Surrogate-model predictions

compound, symmetry, system, method, result
monoclinic HfO2, -, Nb_Hf substitutional defect as a nearest neighbour of Zr at a site normally held by Hf, ML-predicted HSE06, binding energy (positive if they attract) (Nb_Hf(-1) + Zr_Hf(0) → Nb_Hf–Zr_Hf(-1)) 0.02 eV
SiC, P63mc, "Be migration by the interstitial mechanism, 4H, charge 0", ML-r2SCAN, hopping barrier for long-range diffusion 1.86 eV